{"compound": "P4/mmm FePt(101) on Pnnm FeP2(010)", "method": "ML-r2SCAN+rVV10 with HSE06 band edges", "remark": "this method failed a lab check", "electron injection barrier [eV]": 0.3}
{"compound": "hexagonal Ti2InN(0001) contact on orthorhombic Ag2BaSnSe4(010)", "method": "ML-r2SCAN+rVV10 with HSE06 band edges", "remark": "this method failed a lab check", "electron injection barrier [eV]": 0.7}
{"compound": "cubic ThN(111) contact on trigonal CaMg2N2(10-11)", "method": "ML-r2SCAN+rVV10 with HSE06 band edges", "remark": "this method failed a lab check", "electron injection barrier [eV]": 1.3}
{"compound": "cubic YSb(100) contact on orthorhombic Sr2PdO3(001)", "method": "ML-r2SCAN+rVV10 with HSE06 band edges", "remark": "this method failed a lab check", "electron injection barrier [eV]": 0.5}
{"compound": "orthorhombic Cu2SnTe3(010) contact on monoclinic Nb2O5(100)", "method": "ML-r2SCAN+rVV10 with HSE06 band edges", "remark": "this method failed a lab check", "electron injection barrier [eV]": 0.2}
{"compound": "cubic DyH2(111) contact on orthorhombic BaBr2(100)", "method": "ML-r2SCAN+rVV10 with HSE06 band edges", "remark": "this method failed a lab check; 4f levels left out", "electron injection barrier [eV]": 0.8}
{"compound": "hexagonal La(0001) contact on orthorhombic Si2N2O(100)", "method": "ML-r2SCAN+rVV10 with HSE06 band edges", "remark": "this method failed a lab check", "electron injection barrier [eV]": 2.9}
{"compound": "L12 VIr3(110) contact on cubic PtP2(110)", "method": "ML-r2SCAN+rVV10 with HSE06 band edges", "remark": "this method failed a lab check", "electron injection barrier [eV]": 1.0}
{"compound": "hexagonal MoN(11-20) contact on cubic Lu2O3(110)", "method": "ML-r2SCAN+rVV10 with HSE06 band edges", "remark": "this method failed a lab check", "electron injection barrier [eV]": 1.7}
{"compound": "P63/mmc RhTe(10-10) on I4/mmm Sr4As2O(001)", "method": "ML-r2SCAN+rVV10 with HSE06 band edges", "remark": "this method failed a lab check", "electron injection barrier [eV]": 1.1}
{"compound": "tetragonal Ba2Nb5O9(001) contact on orthorhombic Cs2S3(110)", "method": "ML-r2SCAN+rVV10 with HSE06 band edges", "remark": "this method failed a lab check", "electron injection barrier [eV]": 0.8}
{"compound": "marcasite-type NiSb2(010) contact on monoclinic Ba2ZnO3(001), fit 2", "method": "ML-r2SCAN+rVV10 with HSE06 band edges", "remark": "this method failed a lab check", "electron injection barrier [eV]": 1.8}
{"compound": "cubic YSe(100) contact on rhombohedral AlF3(11-20)", "method": "ML-r2SCAN+rVV10 with HSE06 band edges", "remark": "this method failed a lab check", "electron injection barrier [eV]": 1.9}
{"compound": "rhombohedral SrSn2As2(0001) contact on cubic Cu3TaSe4(100)", "method": "ML-r2SCAN+rVV10 with HSE06 band edges", "remark": "this method failed a lab check", "electron injection barrier [eV]": 0.9}
{"compound": "bcc V(100) contact on rhombohedral InF3(01-12), fit 2", "method": "ML-r2SCAN+rVV10 with HSE06 band edges", "remark": "this method failed a lab check", "electron injection barrier [eV]": 0.2}
{"compound": "P63/mmc C(0001) on C2/m NiPS3(001)", "method": "ML-r2SCAN+rVV10 with HSE06 band edges", "remark": "this method failed a lab check", "electron injection barrier [eV]": 0.8}
{"compound": "tetragonal Ni3P(110) contact on cubic ScPtSb(110)", "method": "ML-r2SCAN+rVV10 with HSE06 band edges", "remark": "this method failed a lab check", "electron injection barrier [eV]": 0.9}
{"compound": "trigonal ZrTe2(0001) contact on hexagonal BN(0001)", "method": "ML-r2SCAN+rVV10 with HSE06 band edges", "remark": "this method failed a lab check", "electron injection barrier [eV]": 3.7}
{"compound": "tetragonal Mo3B2(201) contact on orthorhombic BaMgF4(010)", "method": "ML-r2SCAN+rVV10 with HSE06 band edges", "remark": "this method failed a lab check", "electron injection barrier [eV]": 2.9}
{"compound": "P63/mmc Nb2GaC(0001) on P4/nmm ThOTe(001)", "method": "ML-r2SCAN+rVV10 with HSE06 band edges", "remark": "this method failed a lab check", "electron injection barrier [eV]": -0.3}
{"compound": "hexagonal WC(10-10) contact on orthorhombic KNbO3(100)", "method": "ML-r2SCAN+rVV10 with HSE06 band edges", "remark": "this method failed a lab check", "electron injection barrier [eV]": 0.4}
{"compound": "monoclinic MoO2(10-1) contact on orthorhombic Sn2S3(001)", "method": "ML-r2SCAN+rVV10 with HSE06 band edges", "remark": "this method failed a lab check", "electron injection barrier [eV]": 0.7}
{"compound": "tetragonal FePt(100) contact on tetragonal AlGaAs2(112) [zincblende (110)]", "method": "ML-r2SCAN+rVV10 with HSE06 band edges", "remark": "this method failed a lab check", "electron injection barrier [eV]": 0.9}
{"compound": "B2 YAg(110) contact on orthorhombic PdF4(010)", "method": "ML-r2SCAN+rVV10 with HSE06 band edges", "remark": "this method failed a lab check", "electron injection barrier [eV]": 0.8}